# Machine-learning estimates

compound, symmetry, theory, ΔHf [eV/atom]
YNi2Ho6, Immm, ML-DFT (r2SCAN), -0.21